Output of a DFT surrogate (not simulated directly).

ML-r2SCAN run on TaMn8NbFe10Pt4 (P-3m1, #164) finished: shear modulus = 68 GPa